Approximate values from a learned model for known or invented materials (not calculations)

With ML-r²SCAN+rVV10, we obtain for AuLa2Sb (Amm2, #38) a lowest plasma frequency ωp of 1.9 eV.
Calculations on Cu13Ge12MnSn2Tb9 (Pmmm, #47) with ML-r2SCAN yield an rms band velocity at the Fermi level of 4.2 ×10⁵ m/s.
With ML-r2SCAN, we obtain for Ir7Li2Zn3 (Fmmm, #69) a mass density of 16 g cm⁻³.
With ML-r2SCAN, we obtain for KNaNbO5Pr (P4/nmm, #129) an electron effective mass in the ab plane of 0.8 m0.
With ML-r²SCAN+rVV10 shifted to the HSE06 gap, we obtain for Br2Cl2FeH6P2Pb6 (C2/c, #15) an estimated absorption threshold measured from the band-gap energy of 0.25 eV.
With ML-r2SCAN, we obtain for NaAg (Fm-3m) an interband ε2 at 2 eV of 6.0.
Calculations on Mo2O8SrZn (F-43m, #216) with ML-r2SCAN yield an energy separation between the two highest valence bands of 0.00 eV.
Calculations on AsOsSe (P2_1, #4) with ML-r2SCAN yield an elastic constant C13 of 83 GPa.
With ML-r²SCAN+U, we obtain for Al4Mn13O28Pb2Sb2 (C2/m, #12) an energy advantage of parallel spin alignment over the best alternative arrangement of -47 meV per magnetic atom.
With ML-r2SCAN, we obtain for GaInMg3Se6 (R3, #146) a maximum harvesting FOM (e31,f)²/(ε_0ε_r) of 0.8 GPa.
With ML-r²SCAN, against HSE06's band edges, we obtain for a vanadium substitutional on Ga in AuBe2GaSe4 (I-42m, #121) a min(ET − EV, EC − ET) for the deepest defect level of 0.6 eV.
Calculations on LaH11C7Cl5O3 (P-3, #147) with ML-r²SCAN+rVV10 shifted to the HSE06 gap yield an optical absorption edge at 1 μm⁻¹ (direct transitions only) of 4.9 eV.
Calculations on Ga7In6P14Sb (R3, #146) with ML-r²SCAN shifted to the HSE06 gap yield an optical absorption edge at 10 μm⁻¹ (direct transitions only) of 2.3 eV.
Calculations on Al2Ca3F12 (Pnnm, #58) with ML-r2SCAN yield a F_vib(100 K) of 57 meV atom⁻¹.
Calculations on Th12Fe2PdC9 (Amm2) with ML-r2SCAN yield an absorption cross section per unit volume of a small sphere in water from 400 to 700 nm of 15 μm²/μm³.
With ML-r2SCAN, we obtain for CoIn2La2NiTm5 (Pm, #6) an interband ε2 at 1.25 eV of 28.
With ML-r²SCAN+rVV10, we obtain for grossite CaAl4O7(100) with a tetragonal SrCu2O2(100) overlayer a potential step due to the interface dipole of 0.1 eV.
With ML-r2SCAN, we obtain for Ag6Au2Ca3LaPt8 (P-4m2, #115) an ε′(633 nm) of -4.
Calculations on MnSc16Si4Ti6V2Zr3 (Cmcm, #63) with ML-PBEsol yield a μ_0M_s of 0.02 T.
Calculations on BaCo5NiPt (Imm2, #44) with ML-r2SCAN yield an interband ε2 at 1.25 eV of 34.
With ML-r2SCAN, we obtain for Mo4Ta3W4 (Cm, #8) a mass density of 15 g cm⁻³.
Calculations on Sr3LaInO6 (P2) with ML-r2SCAN yield a Δn of 0.05.
Calculations on Cr on Ni's site in Ba3NiV2O9 (P-3m1) with ML-HSE06 (remark: further charges may be stable) yield a donor ionization energy (1+/0) of 0.8 eV.
With ML-r2SCAN, we obtain for BaCoGa2 (Pmmn) an average speed of sound of 2.1 km s⁻¹.